Properties predicted by machine learning for possibly hypothetical materials (not simulated directly):

According to ML-r²SCAN, amorphous SiO₂/HfO₂ with a mixed-oxide dipole layer (50% B, 50% Tm) (remark: a learned potential made the glass; this method failed a lab check; the HfO2 is largely crystalline) has a gate threshold voltage shift of -0.19 V.
According to ML-r²SCAN, amorphous SiO2/HfO2 with an oxide layer of 50% Mo and 50% Sm (remark: a learned potential made the glass; this method failed a lab check; the HfO2 is largely crystalline) has a gate threshold voltage shift of -0.32 V.
According to ML-r²SCAN, amorphous SiO₂/HfO₂ with a mixed-oxide dipole layer (75% Yb, 25% Ga) (remark: a learned potential made the glass; this method failed a lab check; the HfO2 is largely crystalline) has a gate threshold voltage shift of -0.18 V.
According to ML-r²SCAN, amorphous SiO2/HfO2 with an oxide layer of 75% Dy and 25% Pr (remark: a learned potential made the glass; this method failed a lab check; the HfO2 is largely crystalline) has a gate threshold voltage shift of -0.45 V.
At the ML-r²SCAN level, amorphous SiO₂/HfO₂ with a mixed-oxide dipole layer (75% Ba, 25% Tc) (remark: a learned potential made the glass; this method failed a lab check; the HfO2 is largely crystalline) shows a gate threshold voltage shift of -1.05 V.
According to ML-r²SCAN, amorphous SiO₂/HfO₂ with a mixed-oxide dipole layer (75% Ga, 25% Sc) (remark: a learned potential made the glass; this method failed a lab check; the HfO2 is largely crystalline) has a gate threshold voltage shift of 0.05 V.
According to ML-r²SCAN, amorphous SiO₂/HfO₂ with a mixed-oxide dipole layer (75% Lu, 25% La) (remark: a learned potential made the glass; this method failed a lab check; the HfO2 is largely crystalline) has a gate threshold voltage shift of -0.35 V.
At the ML-r²SCAN level, amorphous SiO2/HfO2 with an oxide layer of 75% C and 25% Mg (remark: a learned potential made the glass; this method failed a lab check; the HfO2 is largely crystalline) shows a gate threshold voltage shift of -0.54 V.
According to ML-r²SCAN, amorphous SiO₂/HfO₂ with a mixed-oxide dipole layer (50% La, 50% Ti) (remark: a learned potential made the glass; this method failed a lab check; the HfO2 is largely crystalline) has a gate threshold voltage shift of -0.35 V.
At the ML-r²SCAN level, amorphous SiO₂/HfO₂ with a mixed-oxide dipole layer (75% Ge, 25% Ag) (remark: a learned potential made the glass; this method failed a lab check; the HfO2 is largely crystalline) shows a gate threshold voltage shift of -0.49 V.
At the ML-r²SCAN level, amorphous SiO₂/HfO₂ with a mixed-oxide dipole layer (75% Tc, 25% W) (remark: a learned potential made the glass; this method failed a lab check; the HfO2 is largely crystalline) shows a gate threshold voltage shift of -0.20 V.
According to ML-r²SCAN, amorphous SiO₂/HfO₂ with a mixed-oxide dipole layer (50% Mg, 50% Ti) (remark: a learned potential made the glass; this method failed a lab check; the HfO2 is largely crystalline) has a gate threshold voltage shift of -0.18 V.
At the ML-r²SCAN level, amorphous SiO2/HfO2 with an oxide layer of 50% Ac and 50% Al (remark: a learned potential made the glass; this method failed a lab check; the HfO2 is largely crystalline) shows a gate threshold voltage shift of -0.34 V.
According to ML-r²SCAN, amorphous SiO₂/HfO₂ with a mixed-oxide dipole layer (75% Na, 25% Ag) (remark: a learned potential made the glass; this method failed a lab check; the HfO2 is largely crystalline) has a gate threshold voltage shift of -1.54 V.
According to ML-r²SCAN, amorphous SiO₂/HfO₂ with a mixed-oxide dipole layer (50% Ra, 50% Ga) (remark: a learned potential made the glass; this method failed a lab check; the HfO2 is largely crystalline) has a gate threshold voltage shift of -0.67 V.
At the ML-r²SCAN level, amorphous SiO₂/HfO₂ with a mixed-oxide dipole layer (50% Al, 50% Lu) (remark: a learned potential made the glass; this method failed a lab check; the HfO2 is largely crystalline) shows a gate threshold voltage shift of -0.09 V.
According to ML-r²SCAN, amorphous SiO2/HfO2 with an oxide layer of 75% Pr and 25% Sr (remark: a learned potential made the glass; this method failed a lab check; the HfO2 is largely crystalline) has a gate threshold voltage shift of -0.80 V.
According to ML-r²SCAN, amorphous SiO2/HfO2 with an oxide layer of 75% Tc and 25% Yb (remark: a learned potential made the glass; this method failed a lab check; the HfO2 is largely crystalline) has a gate threshold voltage shift of -0.19 V.
At the ML-r²SCAN level, amorphous SiO2/HfO2 with an oxide layer of 75% Ge and 25% V (remark: a learned potential made the glass; this method failed a lab check; the HfO2 is largely crystalline) shows a gate threshold voltage shift of -0.13 V.
At the ML-r²SCAN level, amorphous SiO2/HfO2 with an oxide layer of 75% Te and 25% Tc (remark: a learned potential made the glass; this method failed a lab check; the HfO2 is largely crystalline) shows a gate threshold voltage shift of -0.67 V.
At the ML-r²SCAN level, amorphous SiO₂/HfO₂ with a mixed-oxide dipole layer (75% In, 25% Na) (remark: a learned potential made the glass; this method failed a lab check; the HfO2 is largely crystalline) shows a gate threshold voltage shift of -0.65 V.
At the ML-r²SCAN level, amorphous SiO2/HfO2 with an oxide layer of 75% B and 25% Ge (remark: a learned potential made the glass; this method failed a lab check; the HfO2 is largely crystalline) shows a gate threshold voltage shift of -0.15 V.
At the ML-r²SCAN level, amorphous SiO2/HfO2 with an oxide layer of 75% Na and 25% Ra (remark: a learned potential made the glass; this method failed a lab check; the HfO2 is largely crystalline) shows a gate threshold voltage shift of -1.59 V.
At the ML-r²SCAN level, an amorphous SiO₂/HfO₂ gate stack with 3.6×10¹⁴ cations/cm² in its 50% Gd–50% Sc oxide dipole layer (remark: a learned potential made the glass; this method failed a lab check; the HfO2 is largely crystalline) shows a gate threshold voltage shift of -0.30 V.